Approximate values from a learned model for possibly hypothetical materials (not first-principles results):

ML-r2SCAN meta-GGA run on GeAl2(PO4)2F2 [P212121] finished: ∂Eg/∂p = 15 meV/GPa
ML-r²SCAN+U run on CaSb2S4O16 [No. 14] finished: ∂Eg/∂p = 25 meV/GPa
ML-r2SCAN meta-GGA run on PtSi3P4 [No. 121] finished: ∂Eg/∂p = 1 meV/GPa
ML-r2SCAN meta-GGA run on Mo2BiKO8 [No. 82] finished: ∂Eg/∂p = -21 meV/GPa
ML-r²SCAN+rVV10 run on C24H20AlCl4P [No. 82] finished: ∂Eg/∂p = -113 meV/GPa
ML-r²SCAN+U run on W7Pt7Co8Mn2O47 [No. 2] finished: ∂Eg/∂p = -5 meV/GPa
ML-r²SCAN+U run on PbSc2MnO8 [No. 63] finished: ∂Eg/∂p = 11 meV/GPa
ML-r2SCAN meta-GGA run on SrN3Cl [No. 11] finished: ∂Eg/∂p = -6 meV/GPa
ML-r²SCAN+U run on TaFeLaZnO6 [No. 1] finished: ∂Eg/∂p = -22 meV/GPa
ML-r²SCAN+rVV10 run on Cs5IBr4 [Immm] finished: ∂Eg/∂p = 139 meV/GPa
ML-r2SCAN meta-GGA run on Hf2Ca4O9 [No. 14] finished: ∂Eg/∂p = 10 meV/GPa
ML-r2SCAN meta-GGA run on BiAg3S3 [R-3] finished: ∂Eg/∂p = 10 meV/GPa